HoBi₂O₄Cl (P4/mmm)
functional: ML-r2SCAN shifted to the HSE06 gap
α_direct at λ = 589 nm: 0.0 per μm

Hf₃O₃N₂ (Cmcm)
functional: ML-r2SCAN shifted to the HSE06 gap
α_direct at λ = 589 nm: 0.0 per μm

Cs₉K₃Nb₄H₃₂ (I4/mmm)
functional: ML-r2SCAN shifted to the HSE06 gap
α_direct at λ = 589 nm: 0.0 per μm

Ca₂NbN₃ (Cmce)
functional: ML-r2SCAN shifted to the HSE06 gap
α_direct at λ = 589 nm: 0.0 per μm

LiSc₂PN₄ (I-42m)
functional: ML-r2SCAN shifted to the HSE06 gap
α_direct at λ = 589 nm: 0.0 per μm

H₂SiCO (Pnma)
functional: ML-r2SCAN+rVV10 shifted to the HSE06 gap
α_direct at λ = 589 nm: 0.0 per μm

P₁₂H₁₁NO₃Se₂ (P-1)
functional: ML-r2SCAN+rVV10 shifted to the HSE06 gap
α_direct at λ = 589 nm: 0.0 per μm

FrRb3Pa2S2I10 (C2)
functional: ML-r2SCAN+rVV10 shifted to the HSE06 gap
α_direct at λ = 589 nm: 0.0 per μm